Estimated by a model fitted to DFT

4H-SiC, Lu_Si-Sc_Si pair by surrogate HSE06 (remark: shallow levels aren't counted) → thermodynamic 0/-1 level above the valence band 0.67 eV
crystalline InGaZnO4, with Ga and Zn ordered in rows, Ti substituting for Ga directly beside Na substituting for Zn by estimated HSE06 → complex binding energy with E_F at the conduction band's bottom 0.48 eV
α-quartz SiO2, Y on the Si site beside a Cu atom occupying a Si site by ML-HSE06 (remark: shallow levels aren't counted) → ε(-1/-2) above the valence band maximum 3.26 eV
anatase TiO2, Ga on Ti's site next to Sb on Ti's site by estimated HSE06 → binding energy (positive if they attract) (Ga_Ti(-1) + Sb_Ti(+1) → Ga_Ti–Sb_Ti(0)) 0.16 eV